quadruple perovskite Cs4Bi2CdCl12 by ML-r²SCAN+rVV10 → CBM effective mass 0.64 m₀
melt-quenched amorphous C:H (59 at.% C and 41 at.% H, 1.960 g/cm3) by ML-r²SCAN+rVV10 (remark: a learned potential made the glass) → formation energy relative to the pure elements 0.18 eV/atom
monoclinic potassium bismuth neptunium telluride (K3Bi2NpTe6) in C2/m, substitutional N impurity at the Te site by ML-r²SCAN+rVV10 with HSE06 band edges (remark: further charges may be stable) → transition level ε(0/-) measured from the VBM 0.36 eV
orthorhombic ScMn3Co2Rh2 intermetallic in Fmm2, (011) slab by ML-DFT-r2SCAN → γ_surf 1.95 J/m²
melt-quenched amorphous Hf–Ta–B–O (18.2 at.% Hf, 8 at.% Ta, 7 at.% B and 66.8 at.% O) by ML-r²SCAN+rVV10 (remark: a learned potential made the glass) → formation energy relative to the pure elements -3.30 eV/atom
Li4O(O2) in Pm, interstitial O, in the growth that favours it most by ML-r²SCAN with HSE06 band edges (remark: further charges may be stable) → formation energy (EF = Eg/2) 1.16 eV
Os3Se5F2 in I-4 by ML-HSE06+D3 → estimated band gap Eg 0.95 eV
ZnS(100) [F-43m]/Th(110) [Fm-3m] by ML-r²SCAN+rVV10 (remark: this method failed a lab check) → work of separation W_sep 2.73 J/m²